Properties predicted by machine learning for possibly hypothetical materials.

Tl on BP(110)
functional: ML-DFT (r2SCAN)
interfacial energy γ: 1.8 J m-2

V3B2 on Si(001)
functional: ML-DFT (r2SCAN)
interfacial energy γ: 1.4 J m-2

GaP(001) covered by V3Pd
functional: ML-DFT (r2SCAN)
interfacial energy γ: 0.2 J m-2

MoSi2 on AlP(110)
functional: ML-DFT (r2SCAN)
interfacial energy γ: 2.0 J m-2

Ga2AsSb(001) covered by TaNi3
functional: ML-DFT (r2SCAN)
interfacial energy γ: 0.9 J m-2

TiZn2 on ZnS(001)
functional: ML-DFT (r2SCAN)
interfacial energy γ: 0.4 J m-2

EuSi2 on AlN(0001)
functional: ML-DFT (r2SCAN)
interfacial energy γ: 1.6 J m-2

Hf5Ge3 on Ge(001)
functional: ML-DFT (r2SCAN)
interfacial energy γ: 0.8 J m-2

BAs(001) covered by TiNi
functional: ML-DFT (r2SCAN)
interfacial energy γ: 0.5 J m-2

AlAs(001) covered by NbPt2
functional: ML-DFT (r2SCAN)
interfacial energy γ: 0.8 J m-2

InP(001) covered by Pt2Si
functional: ML-DFT (r2SCAN)
interfacial energy γ: 0.8 J m-2

MoB on AlGaN2(000-1)
functional: ML-DFT (r2SCAN)
interfacial energy γ: 2.1 J m-2

TaRu on InAs(001)
functional: ML-DFT (r2SCAN)
interfacial energy γ: 0.5 J m-2

NbPd3 on Si(111)
functional: ML-DFT (r2SCAN)
interfacial energy γ: -0.3 J m-2

GaSb(001) covered by ZrCr2
functional: ML-DFT (r2SCAN)
interfacial energy γ: 0.2 J m-2

InAlP2(110) covered by IrSn
functional: ML-DFT (r2SCAN)
interfacial energy γ: 0.6 J m-2

InGaP2(001) covered by Nb3Pb
functional: ML-DFT (r2SCAN)
interfacial energy γ: -0.2 J m-2

InGaP2(001) covered by Zr3Au
functional: ML-DFT (r2SCAN)
interfacial energy γ: -1.1 J m-2

InAlAs2(110) covered by HfSi2
functional: ML-DFT (r2SCAN)
interfacial energy γ: 0.7 J m-2

Ta on CdSe(0001)
functional: ML-DFT (r2SCAN)
interfacial energy γ: 0.1 J m-2

AlGaN2(10-10) covered by TiAl2
functional: ML-DFT (r2SCAN)
interfacial energy γ: 0.8 J m-2

AlN(0001) covered by MoPt2Si3
functional: ML-DFT (r2SCAN)
interfacial energy γ: 1.7 J m-2

α-Ga2O3(0001) covered by ScPt
functional: ML-DFT (r2SCAN)
interfacial energy γ: -3.0 J m-2

BeTe(110) covered by Re
functional: ML-DFT (r2SCAN)
interfacial energy γ: 1.9 J m-2

GaN(000-1) covered by RhPb
functional: ML-DFT (r2SCAN)
interfacial energy γ: 1.6 J m-2

CdS(0001) covered by Sn
functional: ML-DFT (r2SCAN)
interfacial energy γ: 0.3 J m-2

SiGe(001) covered by WIr3
functional: ML-DFT (r2SCAN)
interfacial energy γ: 0.5 J m-2

β-Ga2O3(100) covered by K
functional: ML-DFT (r2SCAN)
interfacial energy γ: -1.2 J m-2

ZnO(000-1) covered by Zr2Ga
functional: ML-DFT (r2SCAN)
interfacial energy γ: -5.2 J m-2

Ga2AsP(001) covered by ScPd2Ga
functional: ML-DFT (r2SCAN)
interfacial energy γ: 0.6 J m-2

AlGaAs2(001) covered by WRh3
functional: ML-DFT (r2SCAN)
interfacial energy γ: 0.7 J m-2

Ge(111) covered by WGe2
functional: ML-DFT (r2SCAN)
interfacial energy γ: 1.2 J m-2